Values estimated by a neural network (not first-principles results):

Formula & Method & Remark & n-type barrier height [eV] \\
\hline
YSn₃ in contact with H-terminated diamond (100) & ML-r2SCAN with HSE06 band edges & this method failed a lab check & 4.60 \\
HfIr3 on InP(110) & ML-r2SCAN with HSE06 band edges & this method failed a lab check & 0.33 \\
CoGa3 on InAlAs2(001) & ML-r2SCAN with HSE06 band edges & this method failed a lab check & 0.52 \\
Er3Si5 on ZnO(10-10) & ML-r2SCAN with HSE06 band edges & this method failed a lab check; 4f levels left out & -0.40 \\
PtSn in contact with Si (110) & ML-r2SCAN with HSE06 band edges & this method failed a lab check & 0.69 \\
ScP in contact with AlN (10-10) & ML-r2SCAN with HSE06 band edges & this method failed a lab check & 2.55 \\
Sc₃RuC₄ in contact with β-Ga₂O₃ (100) & ML-r2SCAN with HSE06 band edges & this method failed a lab check & 0.00 \\
V₃Pt in contact with GaAs (110) & ML-r2SCAN with HSE06 band edges & this method failed a lab check & 0.57 \\
TiSi in contact with 4H-SiC (0001) & ML-r2SCAN with HSE06 band edges & this method failed a lab check & 1.18 \\
LaSn₃ in contact with α-Ga₂O₃ (0001) & ML-r2SCAN with HSE06 band edges & this method failed a lab check & 0.68 \\
YIr in contact with ZnS (110) & ML-r2SCAN with HSE06 band edges & this method failed a lab check & 0.99 \\
Ti₃Ga in contact with Ge (111) & ML-r2SCAN with HSE06 band edges & this method failed a lab check & 0.49 \\
Er₅Si₃ in contact with ZnO (000-1) & ML-r2SCAN with HSE06 band edges & this method failed a lab check; 4f levels left out & -0.13 \\
Ir2P on ZnO(000-1) & ML-r2SCAN with HSE06 band edges & this method failed a lab check & 0.26 \\
CrGe in contact with ZnS (110) & ML-r2SCAN with HSE06 band edges & this method failed a lab check & 1.43 \\
VIr₃ in contact with ZnS (110) & ML-r2SCAN with HSE06 band edges & this method failed a lab check & 1.34 \\